The following values are all machine-learning estimates of the named functional's results, rather than calculations or measurements. Some random noise has been added.

The short answer is that the ML-predicted HSE06 defect binding energy (pair and separate parts all uncharged, positive means bound) for Bi occupying one Si site and a single Ru interstitial in adjacent positions in the silicon lattice is about 0.22 eV.
Estimated binding energy (separated minus paired, all defects neutral) for the nearest-neighbour configuration of Pd at a site normally held by Ge and substitutional Sc on the Si site in SiGe (ML-predicted HSE06): 1.1 eV.
ML-predicted HSE06 vacancy-dopant cluster binding energy (amount by which the neutral cluster lies below all its isolated neutral parts) for the MgTeV cluster in germanium: 4.6 eV.
Going by ML-predicted HSE06, the binding energy (drop in energy from two distant neutral defects to one neutral pair) for the nearest-neighbour configuration of a single Ta atom replacing Si and one Ni atom in place of a host Si atom in SiGe should be 1.8 eV.
Using ML-predicted HSE06, we find that the trapping energy (energy released when the neutral cluster binds one more neutral interstitial) for a monovacancy with four Ga substituted in its first shell in Ge with the Ta_i defect attached is 2.47 eV.
Note on a monovacancy with one Ge and three Se substituted in its first shell in Si (Fd-3m) (remark: all defects neutral): cumulative binding energy with ML-predicted HSE06 is 8.2 eV.
Q: What is the ML-predicted HSE06 interstitial trapping energy for the complex formed when a single Pd interstitial joins a monovacancy with three Al substituted in its first shell in germanium (remark: all defects neutral)? A: about 3.06 eV.
Here the cluster binding energy (isolated neutral vacancy and dopants minus the neutral cluster) for the dopant-decorated vacancy CBe2V in germanium is given by ML-predicted HSE06 as 1.2 eV.
Here the neutral-pair binding energy (positive when the pair is more stable than its separate neutral parts) for a complex of an interstitial Al atom and Hf occupying one Si site at nearest-neighbour separation in SiGe, ordered as zinc blende (the real alloy is random) is given by ML-predicted HSE06 as 2.7 eV.
Applied to a defect pair in SiGe with the F interstitial next to a single Pd interstitial (remark: all defects neutral), ML-predicted HSE06 gives the binding energy as 0.7 eV.
For an extra Pt atom between lattice sites bound to a vacancy decorated with four N on adjacent substitutional sites in Ge (remark: all defects neutral), the ML-predicted HSE06 incremental interstitial binding energy is about 0.70 eV.
The pairwise binding energy obtained with ML-predicted HSE06 for a substitutional Fe atom and Co substituting for Ge in adjacent positions in the Ge lattice (remark: all defects neutral) is about 0.5 eV.
Based on ML-predicted HSE06, the interstitial detachment energy (cost of moving the added interstitial far from the cluster, all species neutral) for Ge containing interstitial Mn attached to a vacancy decorated with two Mg on adjacent substitutional sites is estimated at 2.1 eV.
For a single Hf atom replacing Ge adjacent to Re on the Ge sublattice in Ge (remark: all defects neutral), the ML-predicted HSE06 binding energy is 1.12 eV.
For the binding energy of one Zn atom in place of a host Si atom directly beside substitutional Sc in silicon (remark: all defects neutral), ML-predicted HSE06 yields about 1.8 eV.
This section concerns Se at a site normally held by Ge and substitutional Bi on the Ge site on neighbouring sites in germanium, whose binding energy (cost of moving the two defects far apart, all species neutral) in ML-predicted HSE06 is 1.0 eV.
The ML-predicted HSE06 functional places the neutral binding energy (referenced to the two isolated neutral defects, positive if pairing is favoured) for the nearest-neighbour configuration of substitutional O on the Ge site and Li occupying one Ge site in SiGe at 2.70 eV.
The ML-predicted HSE06 prediction for the interstitial trapping energy (energy before capture minus energy after, neutral charge states throughout) of an extra Zn atom between lattice sites trapped by a vacant site bordered by four Sb in substitutional positions in Si (Fd-3m) is about 3.0 eV.
